Estimated by a model fitted to DFT

formula & system & theory & remark & transition level above valence band (+1/0) [eV] \\
\hline
wurtzite GaN & As on Ga's site next to Na on Ga's site & surrogate HSE06 & shallow levels aren't counted & 0.45 \\